In place of calculations or measurements, all entries below give a machine-learned model's estimate of what the named method would yield. Some random noise has been added.

With exchange and correlation described by surrogate r2SCAN, the work of adhesion (energy per area to part the interface into relaxed surfaces, leaving the impurity where the energy is lower) for Au(001) on rock salt-type MgO(001) with O at a coverage of 0.80 ML trapped beneath the film (remark: not checked against measurements) is 0.63 J/m².
Using surrogate r2SCAN, we find that the work of separation after relaxation for Cu(111) on LiF(110) (rock salt structure) with 9.0e14 H atoms per square centimetre where the two meet (remark: not checked against measurements) is about 0.37 J/m².
The surrogate r2SCAN result for the work of separation (relaxed, with the impurity staying on whichever surface gives the lower energy) of W(110) bonded to LaPO4(010) (monazite structure) with Cl at a dose of 7.0e14 cm^-2 in between (remark: not checked against measurements) is 0.2 J/m².
For ZnGa2O4(001) (spinel structure) covered first with 2.9 H atoms per square nanometre and then with Rh(001) (remark: this method failed a lab check: a work of adhesion's change between two substrates), we find the surrogate r2SCAN+rVV10 work of separation (relaxed, with the impurity staying on whichever surface gives the lower energy) to be about 1.26 J/m2.
Result for the Au(111)-on-rutile-type SnO2(101) interface carrying N at an areal density of 1.8 nm^-2 (remark: not checked against measurements), surrogate r2SCAN level, relaxed separation energy per unit area: about 0.7 J/m2.
For reference, the surrogate r2SCAN relaxed work of adhesion for the interface between Ni(111) and β-gallia-type Al2O3(100) containing a sheet density of 1.2e15 H atoms per cm² (remark: not checked against measurements) is 0.2 J/m².
The work of separation after relaxation that surrogate r2SCAN assigns to the interface between Pd(001) and Y2O3(110) (bixbyite structure) containing O at a dose of 7.6e14 cm^-2 (remark: not checked against measurements) is 1.07 J/m².
What does surrogate r2SCAN give for the relaxed adhesion energy (work per area to split the interface, minimized over which surface keeps the impurity) of Pd(111) in contact with rock salt-type TiN(110) across an interface containing Cl impurities at 4.5e14 cm⁻² (remark: not checked against measurements)? 0.2 J/m2.
Here the work of adhesion (energy per area to part the interface into relaxed surfaces, leaving the impurity where the energy is lower) for an interface holding an amount of P equivalent to 1 ML between Ga(010) and MgF2(100) (rutile structure) (remark: not checked against measurements) is given by surrogate r2SCAN as 0.2 J/m².
In surrogate r2SCAN, the relaxed interfacial work of separation associated with Pd(001) deposited over 11.5 atoms/nm² of C on baddeleyite-type HfO2(-111) (remark: not checked against measurements) is about 0.26 J/m2.
